crystal	symmetry	case	functional	remark	result
TiPd	P4/nmm	Pd and Ti on each other's sites, charge: 0	ML-DFT (r2SCAN)	-	energy to exchange two nearby atoms 1.43 eV
monoclinic Ba$_2$MgSi$_2$O$_7$ (barium magnesium disilicate)	No. 15	N$_{\mathrm{O}}$ center	ML-hybrid DFT (HSE06)	further charges may be stable	transition level above valence band (0/-1) 2.33 eV
hexagonal Zr (zirconium)	No. 194	sulfur dissolved at low concentration	ML-DFT (r2SCAN)	-	heat of solution from its element -1.31 eV
Y3Hf4Zr6N8	Immm	-	ML-DFT (r2SCAN)	-	shear modulus 103 GPa
Cr4SnSe8	F-43m	(111) surface	ML-r²SCAN+D4	-	surface energy 0.53 J/m²
LiZn2InSe4	I-42m	-	ML-DFT (r2SCAN)	-	mean lattice thermal conductivity with one isotope of each element at 300 K by the Boltzmann equation in r2SCAN 9.0 W/(m K)
tetragonal V$_3$Ru$_2$Rh	No. 123	-	ML-DFT (r2SCAN)	-	bulk modulus 246 GPa
amorphous Si70Al19Ti11 oxynitride with 29% N	-	-	ML-DFT (r2SCAN)	a learned potential made the glass	predicted gap with tail states 2.12 eV
I4/mmm SnF$_4$(001) covered by P6/mmm YB$_2$(10$\bar{1}$1)	-	-	ML-r²SCAN+rVV10	this method failed a lab check	work of separation 2.88 J/m²
a-Ta$_{0.53}$N$_{0.28}$H$_{0.19}$ (density 2.857 g/cm³)	-	-	ML-r²SCAN+rVV10	a learned potential made the glass	Young's modulus 339 GPa
C2/m Zn$_2$V$_2$O$_7$(021) on Fd$\bar{3}$m Si(111)	-	-	ML-r²SCAN+rVV10 with HSE06 band edges	-	valence offset (film less substrate) -2.51 eV
cubic Sc$_2$GeSe$_4$	No. 227	Ge$_{\mathrm{Se}}$ center	ML-DD-RSH-CAM	further charges may be stable	transition level above valence band (+1/0) 0.31 eV
CuTi6N4	R3	-	ML-DFT (r2SCAN)	-	resistivity at 300 K 73 μΩ cm
orthorhombic Gd$_3$AlGePd$_5$	No. 31	(010) facet	ML-DFT (r2SCAN)	-	work function 3.51 eV
cubic Sm$_3$Au$_3$Bi$_4$	No. 220	-	ML-r²SCAN+rVV10	without LO-TO splitting	highest zone-center phonon frequency 146 cm⁻¹
orthorhombic Na$_4$BaBr$_6$	No. 63	-	ML-r²SCAN+rVV10	-	mean electron effective mass 0.69 electron masses
orthorhombic ZnBeTe$_2$	No. 31	Li$_{\mathrm{Be}}$ center	ML-hybrid DFT (HSE06)	further charges may be stable	transition level above valence band (0/-1) 0.03 eV
hexagonal TmMnGe	No. 189	(10$\bar{1}$1) facet	an ML model of the study of adsorption in HSE06+D4 (starting from r²SCAN's structures)	-	adsorption energy of H by HSE06+D4 -1.15 eV
tetragonal Al$_3$MnO$_5$	No. 139	-	ML-r²SCAN+U	-	formation energy -2.89 eV per atom
a-Al$_{0.37}$Y$_{0.26}$Ti$_{0.21}$Si$_{0.16}$O$_x$	-	-	an ML model of a learned potential	-	density 3.75 g/cm³
tetragonal Ge$_3$N$_4$ (germanium nitride)	No. 135	(110) facet, from the bulk band edges	ML-DFT (r2SCAN)	-	ionization potential 6.31 eV
hexagonal La$_2$Cu$_2$Te$_2$NH	No. 194	-	ML-DFT (r2SCAN)	-	formation energy -1.09 eV per atom
CsNaPtAs2	Cmcm	interstitial H	ML-r²SCAN+rVV10 with HSE06 band edges	further charges may be stable	transition level above valence band (+1/0) 0.59 eV
Ni$_{0.65}$Zr$_{0.29}$Ti$_{0.06}$ amorphous alloy	-	-	ML-DFT (r2SCAN)	a learned potential made the glass	density 7.93 g/cm³
monoclinic Ga$_2$Te$_3$ (gallium(III) telluride)	No. 14	-	ML-r²SCAN+rVV10	-	hole mass 0.78 m_e
ML WSSe (Se side down) in contact with Y(10$\bar{1}$0)	-	-	ML-r²SCAN+rVV10 with HSE06 band edges	this method failed a lab check	electron barrier 0.72 eV
DyVO4	P-1	O vacancy	ML-r²SCAN with HSE06 band edges	further charges may be stable; 4f levels left out	transition level above valence band (+1/0) 3.98 eV
orthorhombic Sr$_2$Mg$_3$O$_5$	No. 63	(100) facet	ML-DFT (r2SCAN)	-	surface energy 1.12 J/m²
MgS	Fm-3m	Mn on Mg's site	ML-r²SCAN with HSE06 band edges	further charges may be stable	transition level above valence band (+1/0) 0.83 eV
Si$_{0.875}$Ge$_{0.125}$/Si$_{0.15625}$Ge$_{0.84375}$ heterojunction, coherently strained to (001)-oriented Si$_{0.5}$Ge$_{0.5}$	-	-	ML-HSE06 + spin-orbit coupling	this method failed a lab check	electron barrier from the first layer into the second 0.53 eV
tetragonal MgSnAs$_2$	No. 122	-	ML-GW (G0W0@r²SCAN)	-	predicted band gap 1.44 eV
amorphous Sr73B11Ta16	-	-	ML-DFT (r2SCAN)	a learned potential made the glass	density 3.84 g/cm³